formula, symmetry, theory, Im ε_inter at ħω = 0.75 eV
ZrIr2Al, P4/mmm, ML-r2SCAN meta-GGA, 10
Y3Au2Ga3, Cmcm, ML-r2SCAN meta-GGA, 44